Estimates from a network trained on simulations for known or invented materials

According to ML-r2SCAN+rVV10 with HSE06 band edges, monolayer PtTe2 on IrTe2 (remark: this method failed a lab check) has an electron barrier of 0.74 eV.

At the ML-r2SCAN+rVV10 with HSE06 band edges level, a TaC(100) contact to 1L-GeSe (remark: this method failed a lab check) shows an electron barrier of 0.44 eV.